Surrogate-model predictions

ML-predicted r2SCAN+rVV10 predicts that the V3B2(201) [P4/mbm]/ZrN(100) [Fm-3m] interface has a work of separation W_sep of 2.99 J/m^2.